Surrogate-model predictions

Compound, Space group, Case, Theory, Remark, Result
4H-SiC, P63mc, interstitial K adjacent to the Fe interstitial, estimated HSE06, -, Fermi-level-dependent binding energy at the conduction band's bottom 0.31 eV
monoclinic HfO2, -, complex of As at an O site and Ba on the Hf site, surrogate HSE06, shallow levels aren't counted, location of ε(-1/-3) above the valence band edge 3.31 eV